{"compound": "Zn3AuF8", "space_group": "P2221", "method": "ML-DFT (r2SCAN)", "hole effective mass [m_e]": 12}
{"compound": "Li4Ga3Ag2B3Te12", "space_group": "I-4", "system": "(310) surface", "method": "ML-DFT (r2SCAN)", "surface formation energy [J/m^2]": 0.3}
{"compound": "Ni7Sc2S10", "space_group": "P-1", "system": "(2-21) surface", "method": "an ML model of the study of adsorption in HSE06+D4 (starting from r²SCAN's structures)", "HSE06+D4 adsorption energy of fluorine [eV]": -0.1}
{"compound": "strontium zinc antimonide (SrZnSb2)", "space_group": "I4/mmm", "method": "ML-r²SCAN+rVV10", "formation enthalpy [eV/atom]": -0.7}